Surrogate-model predictions

1. diamond cubic silicon, defect pair of a Mn interstitial and a vanadium interstitial: surrogate HSE06 hybrid DFT binding energy (positive if they attract) (Mn_i(0) + vanadium_i(0) → Mn_i–vanadium_i(0)) 1.29 eV
2. monoclinic hafnium oxide, defect pair of a substitutional C impurity at the O site and a Co interstitial: surrogate HSE06 hybrid DFT binding energy (positive if they attract) (Fermi level at the host's own trapped hole's level) -3.38 eV
3. ordered Hf0.5Zr0.5O2 (space group Pc, no. 7), defect pair of a vacant Hf site and a Li interstitial, alloy with ordered site occupancy: ML-estimated HSE06 hybrid DFT binding energy (positive if they attract) (between neutral defects) 5.67 eV
4. 3C-silicon carbide (space group F-43m, no. 216), defect pair of a substitutional Cl impurity at the C site and a substitutional O impurity at the C site: estimated HSE06 hybrid DFT binding energy (positive if they attract) (Cl_C(+1) + O_C(+2) → Cl_C–O_C(+3)) 0.15 eV
5. hexagonal lanthanum oxide (space group P-3m1, no. 164), defect pair of a K interstitial and a Li interstitial: ML-HSE06 hybrid DFT binding energy (positive if they attract) (K_i(+1) + Li_i(-1) → K_i–Li_i(0)) 0.38 eV
6. fluorite calcium fluoride, defect pair of a substitutional La impurity at the Ca site and a substitutional Sn impurity at the Ca site: ML-predicted HSE06 hybrid DFT binding energy (positive if they attract) (La_Ca(0) + Sn_Ca(-2) + e⁻ → La_Ca–Sn_Ca(-3)) 0.98 eV
7. bixbyite In2O3 (space group Ia-3), Mo on In's site next to Ti on In's site: surrogate HSE06 hybrid DFT binding energy (positive if they attract) (Mo_In(+3) + Ti_In(+1) → Mo_In–Ti_In(+4)) -0.76 eV
8. beta-Si3N4 (space group P63/m), Sc on Si's site next to a vacancy of Si: surrogate HSE06 hybrid DFT binding energy (positive if they attract) (Sc_Si(-1) + v_Si(-3) → Sc_Si–v_Si(-4)) -0.81 eV
9. ZB gallium arsenide, defect pair of a substitutional Sr impurity at the Ga site and a N interstitial: ML-estimated HSE06 hybrid DFT binding energy (positive if they attract) (between neutral defects) 0.99 eV
10. wurtzite GaN (space group P63mc), In on Ga's site next to Y on Ga's site: estimated HSE06 hybrid DFT binding energy (positive if they attract) (In_Ga(0) + Y_Ga(0) → In_Ga–Y_Ga(0)) -0.05 eV
11. diamond-cubic germanium, defect pair of Pd at a substitutional site and a H interstitial: ML-HSE06 hybrid DFT binding energy (positive if they attract) (Pd_Ge(0) + H_i(-1) → Pd_Ge–H_i(-1)) 1.44 eV
12. alpha-Al2O3 (space group R-3c), Hf on Al's site next to Y on Al's site: ML-HSE06 hybrid DFT binding energy (positive if they attract) (Hf_Al(0) + Y_Al(0) → Hf_Al–Y_Al(0)) 0.5 eV